Estimates, from a fitted model

Columns: ML-estimated bandgap [electronvolts]; ML-estimated thermal conductivity κ [W/(m K)]; ML-estimated bulk modulus B [GPa]; ML-estimated ΔH_f [eV/atom]; ML-estimated shear modulus [GPa]
Na3SrZn14As11 is 0.9, 1.47, 49.2, -0.42, 24.2
Br3 Cs2 Li1 is 6.8, 0.54, 16.0, -2.0, 8.2
CuAg1.6Pt0.4S4 is 1.0, 0.72, 57, -0.20, 18.9
Mo3 O33 Pb2 Se8 is 3.2, 1.40, 35.5, -1.1, 19.4
Li0.3Pb0.7S0.05Se0.35Te0.6 is 0.50, 0.431, 29.0, -0.57, 13.0
Tl$_{0.75}$Rb$_{0.25}$PAuSe$_{3}$ is 1.8, 0.54, 23.9, -0.30, 10.5
Ge1 H4 O10 Se2 (#14) is 4.8, 2.02, 33.7, -1.1, 20.6
La2 Mn3 Sb4 Te12 is 0.32, 0.82, 38.7, -0.60, 20.2
Na2ZnS2 (Ibam) is 3.6, 2.22, 35.0, -1.2, 17.6
C2 Cs3 Ho1 O7 is 5.3, 1.05, 40.0, -2.4, 16.9
In1 Na1 S8 W2 is 2.1, 1.61, 21.2, -0.64, 10.5
Gd4 Rb2 S9 Tl4 is 2.4, 0.86, 38.2, -1.6, 22.5
Ba1 Bi1 F1 Se2 is 0.9, 1.02, 40.6, -1.9, 20.8
CsKCl2 is 8.2, 1.38, 17.1, -2.3, 8.5
Cs$_{0.03}$K$_{2.97}$Ta$_{2}$AsSe$_{11}$ is 1.6, 0.68, 18.9, -0.79, 9.8
Cs1 Nb1 O7 Te2 is 3.7, 1.05, 38.2, -1.9, 26.6
Li$_{5}$AlSe$_{3.92}$S$_{0.08}$ is 3.7, 2.34, 35.7, -1.4, 20.0
In1 Sb2 Te4 is 0.41, 0.61, 35.1, -0.22, 16.7
As4 Na7 Ta1 is 1.2, 1.38, 25.9, -0.59, 14.1
Fe1 In1 Mo2 O7 is 1.5, 3.17, 110, -1.9, 40.5
Na3 Os2 S4 Sc3 Se6 is 0.9, 1.54, 46.0, -1.2, 20.8
Cd$_{0.33}$Hg$_{0.67}$Te (#216) is 0.22, 1.08, 41.2, -0.27, 14.6
Zn$_{0.48}$Mg$_{0.52}$Ga$_{2}$Se$_{4}$ is 2.6, 2.13, 45.9, -0.9, 22.9
As4 Mn3 Na2 O12 is 3.5, 2.19, 65, -1.8, 31.9